| crystal | space group | functional | hole DOS mass m_dh [m_0] |
|---|---|---|---|
| Co(SbF₆)₂ | Imma, #74 | ML-r²SCAN+U+rVV10 | 17.7 |
| Ca₂Ga₂Se₅ | C222₁, #20 | ML-r²SCAN+rVV10 | 1.34 |
| Sb16H20Gd2O20S2 | P-1 | ML-r²SCAN+rVV10 | 4.2 |
| BaAg₆O₄ | P1, #1 | ML-r2SCAN | 3.68 |
| Sr₃TcH₇ | P6₃/mmc, #194 | ML-r2SCAN | 11.1 |
| C₂₄H₂₄LiN₆O₈W₂ | P1̄, #2 | ML-r²SCAN+rVV10 | 10.9 |
| RbNaPTe₃ | Pmm2, #25 | ML-r²SCAN+rVV10 | 1.77 |
| Be₂FeTePSe₅ | P2₁/c, #14 | ML-r²SCAN+rVV10 | 2.32 |
| ordered CsBr₀.₂Cl₀.₈ | C2/m, #12 | ML-r²SCAN+rVV10 | 8.1 |
| Y₂Zn₂O₅ | P3̄m1, #164 | ML-r2SCAN | 4.3 |
| Ba₂MgUO₆ | P2₁/c, #14 | ML-r²SCAN+rVV10 | 7.0 |
| CsBi(SO4)2 | R-3 | ML-r2SCAN | 14.1 |
| Ba₃La₄Se₉ | P2₁/c, #14 | ML-r²SCAN+rVV10 | 2.29 |
| Cu₂GeO₃ | P6₃/m, #176 | ML-r2SCAN | 13.0 |
| Ga₃CeNp₂O₉ | P3m1, #156 | ML-r²SCAN+U | 17.6 |
| magnesium superoxide | P4/mbm, #127 | ML-r2SCAN | 6.4 |
| Rb3GaS3 | C2/m | ML-r²SCAN+rVV10 | 6.4 |
| GdY7O12 | I212121 | ML-r2SCAN | 6.4 |
| Ba₂SrBi₂ | P3̄m1, #164 | ML-r²SCAN+rVV10 | 0.51 |
| Tl₂CsSbH₆ | R3, #146 | ML-r2SCAN | 1.68 |
| AgCrZrSe4 | Ima2 | ML-r2SCAN | 0.65 |
| S₁₂H₁₂BF₂P₃O | P1̄, #2 | ML-r²SCAN+rVV10 | 5.5 |
| Mn₄H₈O₈V | Aea2, #41 | ML-r²SCAN+U+rVV10 | 9.0 |
| CaFe3Br11 | P-1 | ML-r²SCAN+U+rVV10 | 6.6 |
| YAg(SO₄)₂ | P2₁/m, #11 | ML-r2SCAN | 10.9 |
| HoGeMoO₆ | Cc, #9 | ML-r²SCAN+U | 10.3 |
| Ca₂Ti₃InGaO₁₁ | P1̄, #2 | ML-r²SCAN+rVV10 | 8.2 |
| AuGa5S8 | P-1 | ML-r²SCAN+rVV10 | 3.57 |
| C₉H₁₉ClN₂O₂S₂Ti | Pc, #7 | ML-r²SCAN+rVV10 | 8.1 |
| LiWO₃ | C2/m, #12 | ML-r²SCAN+U | 8.7 |
| Ba₂SrMoN₄ | Pmmn, #59 | ML-r2SCAN | 3.28 |
| Ca₄GeN₄ | P1̄, #2 | ML-r2SCAN | 4.8 |